Estimates, from a fitted model

compound | ML-estimated out-of-plane lattice constant [angstroms]
LuCo4NiS7 (P31c): 7.81
Ba$_{0.15}$Sr$_{0.85}$MnO$_3$ (P6$_3$/mmc): 8.51
PrSb2Pt (No. 129): 10.11
Na2TcF6 (P-3m1): 6.16
Ba0.95Ca0.05Au5 (P6/mmm): 5.03
Ca(CoZn)$_2$ (I4/mmm): 8.65
FeTaSeO6 (P312): 9.71
NdFe3(LuO3)4 (No. 155): 12.47
SrSi$_2$Ge$_4$Ru (P4/mmm): 6.17
La$_3$MnS$_7$Y (P6$_3$): 7.56
AlSiPt (P$\bar{6}$m2): 4.740
Zn$_3$SeP$_2$Pb$_3$O$_{14}$ (P321): 5.77
KTaSe$_2$ (P6$_3$/mmc): 16.41
Pr$_7$Ni$_{7.35}$Ge$_{0.65}$In$_6$ (P6/m): 4.825
YbCuSb (P6$_3$mc): 7.07
SmNbAs (P63mc): 10.31
Mn$_{2.95}$Ga$_{0.7}$Si$_{0.3}$ (P6$_3$/mmc): 4.871
TiSn (P6$_3$/mmc): 5.87
Ti0.978Zr0.096Al0.8797Ge0.0463 (P4/mmm): 9.60
Lu$_2$NiAl$_4$Ge$_2$ (I4/mmm): 20.37
EuCoAl$_3$ (I4mm): 9.72
Tl$_2$SnBr$_4$ (P4/mmm): 12.88
SrSiAg$_2$Se$_4$ (I$\bar{4}$2m): 8.19
La4BiSbS9 (P41212): 13.59